Estimates, from a fitted model

# ML-estimated optical dielectric constant
Zn0.9Fe0.1S = 5.5
TlFeF3 = 2.99
Mn0.71Ca0.29O = 4.26
MnBi0.3Sb1.7Te4 = 29.9
Cr2V2O7 = 6.1
CaNdAgSe2S = 6.7
GeO = 6.1
TlBi3Au3Br19 = 5.6
I2O7 = 3.90
HfS1.84O0.16 (P-3m1) = 6.8
Br6LuNa3 = 2.88
DyTaS4 = 8.3
BeSnAs2 = 10.9
AlIn7Sb8 = 14.4
Bi1.82Sb0.18Te3 = 36.4
Y3AlGaAs5 = 11.1
Zr0.06Ti0.94PbO3 (P4mm) = 5.8
La2HoGa4N7 = 6.2
LaTlSiS4 = 5.9
Eu10Cd6Sb13 = 15.7
Al0.64In0.13Ga0.2277B0.0023N = 4.56
SnAs2S6 (R3) = 7.2
Hf2SeS6 = 7.0
NdTaO3 (Pnma) = 6.2
Te2AgB = 9.0
C2N0.75Sb2.25 = 7.7
InP0.1N0.9 = 7.5
erbium niobate = 4.57
BeSnP2 = 9.5
Na0.9Li0.1I (Fm-3m) = 3.11
La3MnAlSe7 = 7.0
NdSbO4 = 3.91